Learned estimates of DFT results for known or invented materials (not first-principles results).

Task: estimate the ML-r2SCAN meta-GGA result for Gd4H4Np3Rb2Se8 [P-3m1].
Answer: bulk modulus B_0 48.7 GPa